Task: estimate the ML-r2SCAN+rVV10 result for Tl(101̄0)/1L-HfSe₂.
Answer: unrelaxed work of separation 0.5 J/m²

Q: What does ML-r2SCAN+rVV10 give for the (112̄) monoclinic Cs₃LaAc₂S₆ surface (C2/m) (from the bulk band edges)?
A: The ionization energy is 4.7 eV.

Task: estimate the ML-HSE06 result for C14H26CdN2O12 (P-1).
Answer: predicted band gap 4.4 eV

Task: estimate the ML-r2SCAN+rVV10 with HSE06 band edges result for Cu₃Au(111) on bixbyite-type Sc₂O₃(110).
Answer: electron barrier 2.5 eV